Within ML-DFT (r2SCAN), ZrNi₂Ga on Ge(110) is found to have an energy per unit interface area of 0.34 J m⁻². CrIr7 (P4/m) was studied in ML-DFT (r2SCAN), where its intraband plasma frequency equals 6.76 eV. Within ML-r2SCAN with HSE06's shift, non-crystalline As₇₃La₂₇ (remark: a learned potential made the glass; this method failed a lab check) is found to have a predicted Tauc optical gap of 1.61 eV. Within ML-DFT (r2SCAN), Zn2Ga7Si2Au7 (I4/mmm) is found to have a predicted band gap of 0.00 eV.